{"formula": "crystalline ScZrN2/ZrO2 interface, interfacial oxygen 2 nm⁻²", "xc": "ML-DFT (r2SCAN)", "remark": "a learned potential made the glass; this method failed a lab check", "effective gate work function φ_m,eff [eV]": 3.85}
{"formula": "Mg3Ir/SiO2 interface", "xc": "ML-DFT (r2SCAN)", "remark": "a learned potential made the glass; this method failed a lab check", "effective gate work function φ_m,eff [eV]": 3.23}
{"formula": "V3Be on amorphous SiO2", "xc": "ML-DFT (r2SCAN)", "remark": "a learned potential made the glass; this method failed a lab check", "effective gate work function φ_m,eff [eV]": 3.99}
{"formula": "crystalline WZr/HfSiO4 interface, interfacial oxygen 7 nm⁻²", "xc": "ML-DFT (r2SCAN)", "remark": "a learned potential made the glass; this method failed a lab check", "effective gate work function φ_m,eff [eV]": 3.95}
{"formula": "Ni3Cu on amorphous SiO2", "xc": "ML-DFT (r2SCAN)", "remark": "a learned potential made the glass; this method failed a lab check", "effective gate work function φ_m,eff [eV]": 4.27}
{"formula": "largely disordered MoW/Al2O3 interface, interfacial oxygen 7 nm⁻²", "xc": "ML-DFT (r2SCAN)", "remark": "a learned potential made the glass; this method failed a lab check", "effective gate work function φ_m,eff [eV]": 4.84}
{"formula": "crystalline W3Cr/HfO2 interface", "xc": "ML-DFT (r2SCAN)", "remark": "a learned potential made the glass; this method failed a lab check", "effective gate work function φ_m,eff [eV]": 3.96}
{"formula": "largely disordered Os3Ca on amorphous HfSiO4 with 4.5 O/nm² between them", "xc": "ML-DFT (r2SCAN)", "remark": "a learned potential made the glass; this method failed a lab check", "effective gate work function φ_m,eff [eV]": 4.14}
{"formula": "crystalline WZrC2/Al2O3 interface", "xc": "ML-DFT (r2SCAN)", "remark": "a learned potential made the glass; this method failed a lab check", "effective gate work function φ_m,eff [eV]": 3.86}
{"formula": "largely disordered ZrHf/Al2O3 interface", "xc": "ML-DFT (r2SCAN)", "remark": "a learned potential made the glass; this method failed a lab check", "effective gate work function φ_m,eff [eV]": 3.60}
{"formula": "Fe3Ti on amorphous SiO2", "xc": "ML-DFT (r2SCAN)", "remark": "a learned potential made the glass; this method failed a lab check", "effective gate work function φ_m,eff [eV]": 3.97}
{"formula": "crystalline Nb3RhN4/ZrO2 interface, interfacial oxygen 4.5 nm⁻²", "xc": "ML-DFT (r2SCAN)", "remark": "a learned potential made the glass; this method failed a lab check", "effective gate work function φ_m,eff [eV]": 4.80}
{"formula": "crystalline NiPt/HfO2 interface", "xc": "ML-DFT (r2SCAN)", "remark": "a learned potential made the glass; this method failed a lab check", "effective gate work function φ_m,eff [eV]": 5.05}
{"formula": "Bi3Ni/HfSiO4 interface", "xc": "ML-DFT (r2SCAN)", "remark": "a learned potential made the glass; this method failed a lab check", "effective gate work function φ_m,eff [eV]": 4.45}
{"formula": "Y3Ba on amorphous HfO2", "xc": "ML-DFT (r2SCAN)", "remark": "a learned potential made the glass; this method failed a lab check", "effective gate work function φ_m,eff [eV]": 3.23}
{"formula": "MgNi/SiO2 interface", "xc": "ML-DFT (r2SCAN)", "remark": "a learned potential made the glass; this method failed a lab check", "effective gate work function φ_m,eff [eV]": 3.37}
{"formula": "CdPb on amorphous Al2O3", "xc": "ML-DFT (r2SCAN)", "remark": "a learned potential made the glass; this method failed a lab check", "effective gate work function φ_m,eff [eV]": 3.94}
{"formula": "crystalline Pt3Zn/ZrO2 interface", "xc": "ML-DFT (r2SCAN)", "remark": "a learned potential made the glass; this method failed a lab check", "effective gate work function φ_m,eff [eV]": 4.98}
{"formula": "Pd3Tc/ZrO2 interface", "xc": "ML-DFT (r2SCAN)", "remark": "a learned potential made the glass; this method failed a lab check", "effective gate work function φ_m,eff [eV]": 4.63}
{"formula": "Ni3Ti/HfO2 interface, interfacial oxygen 2 nm⁻²", "xc": "ML-DFT (r2SCAN)", "remark": "a learned potential made the glass; this method failed a lab check", "effective gate work function φ_m,eff [eV]": 4.21}
{"formula": "ZrCa/HfO2 interface", "xc": "ML-DFT (r2SCAN)", "remark": "a learned potential made the glass; this method failed a lab check", "effective gate work function φ_m,eff [eV]": 3.26}
{"formula": "Sb3Be on amorphous HfO2", "xc": "ML-DFT (r2SCAN)", "remark": "a learned potential made the glass; this method failed a lab check", "effective gate work function φ_m,eff [eV]": 3.92}
{"formula": "PdPt/SiO2 interface", "xc": "ML-DFT (r2SCAN)", "remark": "a learned potential made the glass; this method failed a lab check", "effective gate work function φ_m,eff [eV]": 4.87}
{"formula": "crystalline TaZr/Al2O3 interface", "xc": "ML-DFT (r2SCAN)", "remark": "a learned potential made the glass; this method failed a lab check", "effective gate work function φ_m,eff [eV]": 3.72}
{"formula": "crystalline Nb3WC4/ZrO2 interface", "xc": "ML-DFT (r2SCAN)", "remark": "a learned potential made the glass; this method failed a lab check", "effective gate work function φ_m,eff [eV]": 4.05}
{"formula": "Cu/ZrO2 interface", "xc": "ML-DFT (r2SCAN)", "remark": "a learned potential made the glass; this method failed a lab check", "effective gate work function φ_m,eff [eV]": 4.08}
{"formula": "Ga3Ir/HfSiO4 interface", "xc": "ML-DFT (r2SCAN)", "remark": "a learned potential made the glass; this method failed a lab check", "effective gate work function φ_m,eff [eV]": 4.18}
{"formula": "Zr3Sb on amorphous ZrO2", "xc": "ML-DFT (r2SCAN)", "remark": "a learned potential made the glass; this method failed a lab check", "effective gate work function φ_m,eff [eV]": 3.67}
{"formula": "BaZr on amorphous ZrO2 with 7 O/nm² between them", "xc": "ML-DFT (r2SCAN)", "remark": "a learned potential made the glass; this method failed a lab check", "effective gate work function φ_m,eff [eV]": 3.48}
{"formula": "crystalline HfWC2 on amorphous HfSiO4 with 2 O/nm² between them", "xc": "ML-DFT (r2SCAN)", "remark": "a learned potential made the glass; this method failed a lab check", "effective gate work function φ_m,eff [eV]": 5.01}
{"formula": "Pt3Tc on amorphous HfO2", "xc": "ML-DFT (r2SCAN)", "remark": "a learned potential made the glass; this method failed a lab check", "effective gate work function φ_m,eff [eV]": 4.83}
{"formula": "VTi/ZrO2 interface", "xc": "ML-DFT (r2SCAN)", "remark": "a learned potential made the glass; this method failed a lab check", "effective gate work function φ_m,eff [eV]": 3.81}